According to ML-r²SCAN, VFe3Co (P21/m) has an imaginary part of the dielectric function at 633 nm of 25.

According to ML-r²SCAN, Ba2PdGa4Ge3 (P-4m2) has an imaginary part of the dielectric function at 633 nm of 23.

At the ML-r²SCAN level, monoclinic Ni3Y3Ge (C2/m) shows an imaginary part of the dielectric function at 633 nm of 18.

At the ML-r²SCAN level, tetragonal In3Rh4ScY2 (P-4m2) shows an imaginary part of the dielectric function at 633 nm of 17.

According to ML-r²SCAN, hexagonal AlHfGa2 (P6_3/mmc) has an imaginary part of the dielectric function at 633 nm of 24.

At the ML-r²SCAN level, ZrAg3Te2Au3 (Pmmm) shows an imaginary part of the dielectric function at 633 nm of 18.

According to ML-r²SCAN, tetragonal GeZr2Pd9 (I4/mmm) has an imaginary part of the dielectric function at 633 nm of 33.

At the ML-r²SCAN level, tetragonal Au4Y2LaPd (P4/mmm) shows an imaginary part of the dielectric function at 633 nm of 10.

At the ML-r²SCAN level, Y3Mg4CoNi9 (C2) shows an imaginary part of the dielectric function at 633 nm of 18.

According to ML-r²SCAN, rock-salt CeN has an imaginary part of the dielectric function at 633 nm of 5.

At the ML-r²SCAN level, tetragonal NiMg2Si (I4/mmm) shows an imaginary part of the dielectric function at 633 nm of 21.

According to ML-r²SCAN, Mg6Ni2Zr (P-3m1) has an imaginary part of the dielectric function at 633 nm of 24.

At the ML-r²SCAN level, rhombohedral YbKS2 (R-3m) shows an imaginary part of the dielectric function at 633 nm of 1.

At the ML-r2SCAN+rVV10 level, hexagonal HfLa3P5 (P6_3/mcm) shows an imaginary part of the dielectric function at 633 nm of 13.

At the ML-r²SCAN level, tetragonal Sn3CuPd (I4mm) shows an imaginary part of the dielectric function at 633 nm of 28.

According to ML-r²SCAN, orthorhombic Ru3TaSc2 (Cmmm) has an imaginary part of the dielectric function at 633 nm of 24.

At the ML-r²SCAN level, trigonal Ga2Pd2Sc (P-3m1) shows an imaginary part of the dielectric function at 633 nm of 16.

At the ML-r²SCAN level, Mg2InSn15Ru18 (P2/m) shows an imaginary part of the dielectric function at 633 nm of 18.

At the ML-r2SCAN+rVV10 level, monoclinic MgAlBa2N (P2_1/m) shows an imaginary part of the dielectric function at 633 nm of 7.

At the ML-r²SCAN level, T-phase Al18Mn2Mg3 shows an imaginary part of the dielectric function at 633 nm of 35.

According to ML-r²SCAN, Y2Au2GeSi (P-6m2) has an imaginary part of the dielectric function at 633 nm of 17.

According to ML-r²SCAN, Mg2Mn2NiGeAu (R-3m) has an imaginary part of the dielectric function at 633 nm of 18.

At the ML-r²SCAN level, monoclinic InRuMg2 (P2/m) shows an imaginary part of the dielectric function at 633 nm of 17.

At the ML-r²SCAN level, tetragonal Al4Ni15Sc (P4/mmm) shows an imaginary part of the dielectric function at 633 nm of 27.